# Machine-learning estimates for possibly hypothetical materials

Q: What does ML-r2SCAN meta-GGA give for LaNi2Al (space group Pmmn)?
A: The room-temperature resistivity is 27.6 uOhm cm.

Q: What does ML-HSE06 with spin–orbit coupling give for the GaAs1−xPx (x = 0.1875)/Al0.5625Ga0.4375As0.4375Sb0.5625 heterojunction on a (001) InP substrate (remark: this method failed a lab check)?
A: The conduction-band offset (Al0.5625Ga0.4375As0.4375Sb0.5625 minus GaAs0.8125P0.1875) is 0.73 eV.

Task: estimate the ML-r²SCAN+rVV10 with HSE06 band edges result for Al3Sc(111) on Na2O(110) (antifluorite structure).
Answer: n-type barrier height 0.12 eV

Task: estimate the ML-r2SCAN meta-GGA result for Sc4SiO8 (space group Cmc21).
Answer: high-frequency dielectric constant ε_∞ 3.96